Machine-learning estimates, not calculations

HfO2 in Pca21, Mg at a site normally held by Hf in the first coordination shell of W occupying one Hf site; ML-predicted HSE06; fixed-charge binding energy (q = -8) -1.34 eV